compound; symmetry; method; tensile modulus [GPa]
IrZn2Sb; P-3m1; ML-r²SCAN+rVV10; 83
monoclinic B₃La₂N₃O₁₉Sn₂; No. 4; ML-r²SCAN+rVV10; 81
monoclinic Gd₃LuO₁₄Ti₄; No. 4; ML-r²SCAN+U; 233
orthorhombic F₂SiTi₃; No. 38; ML-r²SCAN; 147
KLa6Sn10Se6S20; C2/m; ML-r²SCAN; 37.2
orthorhombic AlNiW₆Zr₂; No. 65; ML-r²SCAN; 243
rhombohedral Ge₁₀Sr₃; No. 166; ML-r²SCAN+rVV10; 82
tetragonal C₃Zr₄; No. 122; ML-r²SCAN; 290
monoclinic H₆K₃Na₂V₅Y₃; No. 7; ML-r²SCAN; 36.5
tetragonal IrLaTa; No. 129; ML-r²SCAN+rVV10; 92
Ti4SiN2; P63/mmc; ML-r²SCAN; 295
orthorhombic P₂ReRh; No. 63; ML-r²SCAN; 288